Task: estimate the ML-DFT (r2SCAN) result for the (10-14) surface of NaDyO2 [R-3m] (remark: 4f levels left out).
Answer: ionisation energy 4.63 eV